Pb1 Se2 (space group I4₁md) was studied in ML-r2SCAN+rVV10, where its C33 equals 45 GPa.

Within ML-r²SCAN, Co2 Pd1 Ti3 (space group P4/mmm) is found to have a C33 of 232 GPa.

Within ML-r2SCAN+rVV10, Ag1 In2 Se3 (space group Imm2) is found to have a C33 of 56 GPa.

LaY24Al22In7Pd14Rh7 (space group Amm2) was studied in ML-r²SCAN, where its C33 equals 148 GPa.

In2 Mg1 Sn5 (space group Imm2) was studied in ML-r²SCAN, where its C33 equals 55 GPa.

Within ML-r2SCAN+rVV10, Ac1 P1 S1 (space group Pnma) is found to have a C33 of 113 GPa.

Within ML-r²SCAN, Pb2 Pd3 Zr1 (space group P-6) is found to have a C33 of 154 GPa.

Cs2 F12 Ga3 Tl1 (space group R-3m) was studied in ML-r²SCAN, where its C33 equals 61 GPa.

ZrSi4Pd13 (space group Pnma) was studied in ML-r²SCAN, where its C33 equals 243 GPa.

Within ML-r²SCAN, Au1 O1 Pd1 (space group Cmcm) is found to have a C33 of 182 GPa.

Within ML-r²SCAN, Ag5NiPd4 (space group P4/mmm) is found to have a C33 of 163 GPa.

Within ML-r²SCAN, Ga2 Ni2 Pr1 (space group I4/mmm) is found to have a C33 of 136 GPa.

Within ML-r²SCAN, ordered Sr₀.₈Ca₀.₂F₂ (space group I4/m) is found to have a C33 of 126 GPa.

As6 O24 Sb1 Ti3 V2 (space group R3) was studied in ML-r2SCAN+U, where its C33 equals 109 GPa.

Os1 Ru1 Si4 (space group C2/m) was studied in ML-r²SCAN, where its C33 equals 445 GPa.

Within ML-r²SCAN, Al1 Pd6 Sc3 Y1 (space group P4/mmm) is found to have a C33 of 163 GPa.